Estimates for ideal, clean interfaces

{"formula": "hexagonal Li3P(10-10)/orthorhombic Ag5SbS4(110) interface", "xc": "ML-r2SCAN+rVV10", "interface separation energy [J/m²]": 0.6}
{"formula": "tetragonal CoGa3(001)/cubic NaCl(100) interface", "xc": "ML-r2SCAN+rVV10", "remark": "this method failed a lab check: work of separation", "interface separation energy [J/m²]": 0.32}
{"formula": "tetragonal CoSn2(101)/cubic HfN(100) interface", "xc": "ML-r2SCAN+rVV10", "interface separation energy [J/m²]": 1.74}
{"formula": "P63/mmc Nb2AlC(10-10) on R-3c Ni3C(10-14)", "xc": "ML-r2SCAN+rVV10", "interface separation energy [J/m²]": 2.9}
{"formula": "MAX-phase Ti2AlN(0001)/tetragonal Hf2Ge(211) interface", "xc": "ML-r2SCAN+rVV10", "interface separation energy [J/m²]": 4.06}
{"formula": "fcc Cu(110)/wolframite InNbO4(010) interface", "xc": "ML-r2SCAN+rVV10", "remark": "this method failed a lab check: work of separation", "interface separation energy [J/m²]": 1.39}
{"formula": "Hf(0001) on Y-ended YB2(0001) (aluminium diboride structure)", "xc": "ML-r2SCAN+rVV10", "remark": "this method has passed no lab check, and failed one on pairs that react", "work of interfacial separation per unit area [J/m²]": 2.59}
{"formula": "Fd-3m HfW2(111) on R-3c Ni3C(10-14)", "xc": "ML-r2SCAN+rVV10", "interface separation energy [J/m²]": 5.58}
{"formula": "P63/mmc Ti3AlC2(0001) on Fm-3m Co2FeSi(110)", "xc": "ML-r2SCAN+rVV10", "interface separation energy [J/m²]": 4.69}
{"formula": "A15 Cr3Si(100)/CsCl-type NdZn(111) interface", "xc": "ML-r2SCAN+rVV10", "interface separation energy [J/m²]": 3.14}
{"formula": "hexagonal Ru(10-10)/tetragonal Ta2B(211) interface", "xc": "ML-r2SCAN+rVV10", "interface separation energy [J/m²]": 5.98}
{"formula": "Fm-3m Pt(111) on P-3m1 Sc2C(01-11)", "xc": "ML-r2SCAN+rVV10", "interface separation energy [J/m²]": 4.33}
{"formula": "Be(0001)–TaN(001) (rock salt structure) interface", "xc": "ML-r2SCAN+rVV10", "remark": "this method has passed no lab check, and failed one on pairs that react", "work of interfacial separation per unit area [J/m²]": 2.6}
{"formula": "cubic Nb3Pt(100)/tetragonal SrMoO4(001) interface", "xc": "ML-r2SCAN+rVV10", "remark": "this method failed a lab check: work of separation", "interface separation energy [J/m²]": 2.22}
{"formula": "hcp Er(10-10)/tetragonal TaO2(110) interface", "xc": "ML-r2SCAN+rVV10", "interface separation energy [J/m²]": 3.35}
{"formula": "hexagonal Mg(10-11)/cubic PbSe(110) interface", "xc": "ML-r2SCAN+rVV10", "remark": "this method failed a lab check: work of separation", "interface separation energy [J/m²]": 0.9}